At the ML-HSE06 level, Sc$_2$ZnO$_4$ in I4/mmm shows a high-frequency dielectric constant ε$_∞$ of 4.2.
According to ML-HSE06, on the structure from r2SCAN+rVV10, OsGeS in P21/c has an optical dielectric constant ε$_∞$ calculated with HSE06 of 15.
At the ML-HSE06, on the structure from r2SCAN level, TaSb$_3$S$_2$O$_{14}$ in P$\bar{3}$ shows an optical dielectric constant ε$_∞$ calculated with HSE06 of 3.6.
At the ML-HSE06 level, CaCoGeO$_4$ in Pnma shows a high-frequency dielectric constant ε$_∞$ of 3.3.
According to ML-r2SCAN, BaFeAsO in P$\bar{3}$m1 has a high-frequency dielectric constant ε$_∞$ of 10.
According to ML-HSE06, Gd$_2$(Se$_3$H$_2$O$_6$)$_3$·6H$_2$O in R32 has a high-frequency dielectric constant ε$_∞$ of 2.8.
At the ML-HSE06 level, Mg3Te2Se in Cc shows a high-frequency dielectric constant ε$_∞$ of 4.8.
At the ML-r2SCAN level, ScMgO$_3$ in R3 shows a r2SCAN electronic dielectric constant of 4.1.
According to ML-HSE06, BeCdSiC$_2$O$_8$ in C2/c has a high-frequency dielectric constant ε$_∞$ of 2.7.
At the ML-r2SCAN+U and HSE06 level, CuNi2(TaO4)2 in P21/c shows a high-frequency dielectric constant ε$_∞$ of 4.6.
At the ML-r2SCAN and r2SCAN+rVV10 level, Si3Ag6Te2Se9S in Amm2 shows a high-frequency dielectric constant ε$_∞$ of 9.
According to ML-r2SCAN and r2SCAN+rVV10, Ca$_3$TeSe$_2$ in Im$\bar{3}$m has a high-frequency dielectric constant ε$_∞$ of 5.4.
According to ML-HSE06, C$_9$H$_{10}$NO$_9$Tb in P$\bar{1}$ has a high-frequency dielectric constant ε$_∞$ of 2.7.
According to ML-r2SCAN, Cs2AlTiO3N in R3 has a r2SCAN electronic dielectric constant of 3.5.
According to ML-HSE06, K$_5$InGeO$_6$ in Pmmn has a high-frequency dielectric constant ε$_∞$ of 2.7.
At the ML-r2SCAN level, NaLi$_3$Nb$_4$O$_{12}$ in P$\bar{1}$ shows a r2SCAN electronic dielectric constant of 4.3.
At the ML-r2SCAN level, H$_2$SnO$_3$ in C2/c shows a r2SCAN electronic dielectric constant of 3.2.
According to ML-r2SCAN, Cs2Mg3Te4 in Pm has a high-frequency dielectric constant ε$_∞$ of 4.5.
At the ML-r2SCAN level, half-Heusler HoNiBi shows a high-frequency dielectric constant ε$_∞$ of 20.
At the ML-r2SCAN level, Cs$_2$HfW$_3$O$_{12}$ in C2 shows a r2SCAN electronic dielectric constant of 4.3.
At the ML-HSE06 level, NaLaTi$_2$O$_6$ in R3 shows a high-frequency dielectric constant ε$_∞$ of 4.9.
At the ML-r2SCAN and r2SCAN+rVV10 level, Ge$_4$SeS$_3$ in Pm shows a high-frequency dielectric constant ε$_∞$ of 12.
According to ML-HSE06, on the structure from r2SCAN+U, ZrCrO3 in P21/m has an optical dielectric constant ε$_∞$ calculated with HSE06 of 4.9.
At the ML-r2SCAN level, LiCr$_5$S$_8$ in P$\bar{1}$ shows a r2SCAN electronic dielectric constant of 9.
According to ML-r2SCAN, SrBeScBO$_5$ in Cm has a high-frequency dielectric constant ε$_∞$ of 3.5.
At the ML-HSE06 level, Li7O2I3 in I4/mmm shows a high-frequency dielectric constant ε$_∞$ of 3.7.
According to ML-HSE06, Li$_4$Al$_3$Mg$_3$O$_{12}$Br in P$\bar{4}$3n has a high-frequency dielectric constant ε$_∞$ of 2.4.
At the ML-r2SCAN level, K$_4$Be$_{12}$Zn$_4$Sb$_9$As$_3$ in P4/mmm shows a r2SCAN electronic dielectric constant of 10.
According to ML-r2SCAN, Ba$_2$RuC$_{18}$H$_{18}$Cl$_6$ in P$\bar{3}$ has a r2SCAN electronic dielectric constant of 3.7.
At the ML-r2SCAN level, In$_3$ClF$_2$ in P2$_1$3 shows a r2SCAN electronic dielectric constant of 5.8.
According to ML-HSE06, Sr$_6$LaGdPo$_3$O$_{15}$ in P$\bar{1}$ has a high-frequency dielectric constant ε$_∞$ of 4.2.
At the ML-r2SCAN level, Pt3TiO8 in R3m shows a r2SCAN electronic dielectric constant of 7.3.